La₂Zr₂O₇(110)/GaBO₃(101̄1); ML-r2SCAN+rVV10 (remark: this method failed a lab check); work of separation: 1.2 J/m²
Fm-3m SrSe(100) on Fm-3m CaF2(111); ML-r2SCAN+rVV10 (remark: this method failed a lab check); work of separation: 0.4 J/m²
AlB₂(0001)/tetragonal BaTiO₃(110); ML-r2SCAN+rVV10 (remark: this method failed a lab check); work of separation: 1.5 J/m²
Fm-3m Ag(110) on P63mc AlN(0001)A, fit 2; ML-r2SCAN+rVV10 (remark: this method failed a lab check); work of separation: 1.7 J/m²
F-43m ZnSe(110) on F-43m YCaBi(110); ML-r2SCAN+rVV10 (remark: this method failed a lab check); work of separation: 1.2 J/m²
C2/c ZnSiO3(100) on Pnma Ru2Si(001); ML-r2SCAN+rVV10 (remark: this method failed a lab check); work of separation: 1.8 J/m²
Pm-3m HfIr3(100) on P6/mmm ZrB2(10-11); ML-r2SCAN+rVV10 (remark: this method failed a lab check); work of separation: 5.0 J/m²
TaNi₂(001)/BaO₂(110), lattice match 4; ML-r2SCAN+rVV10 (remark: this method failed a lab check); work of separation: 3.1 J/m²
WS₂(0001)/FeSi(110); ML-r2SCAN+rVV10 (remark: this method failed a lab check); work of separation: 0.6 J/m²
W₂B(211)/BeO(0001)A; ML-r2SCAN+rVV10 (remark: this method failed a lab check); work of separation: 2.0 J/m²
Li₂ZrF₆(101̄0)/KMnF₃(100); ML-r2SCAN+rVV10 (remark: this method failed a lab check); work of separation: 0.7 J/m²
I-42d AgAlTe2(101) on P63/mmc Ti(0001); ML-r2SCAN+rVV10 (remark: this method failed a lab check); work of separation: 2.3 J/m²